1. Ni2MnRhO6 in #146: ML-HSE06 hybrid DFT predicted E_gap 0.16 eV
2. Cs2Ag2TeSeS6 in #146: ML-HSE06 hybrid DFT predicted E_gap 2.52 eV
3. Gd4LuSc3O12 in P1: ML-HSE06 hybrid DFT predicted E_gap 6.00 eV
4. Cd3PtCl6O2 in #12: ML-HSE06 hybrid DFT predicted E_gap 3.35 eV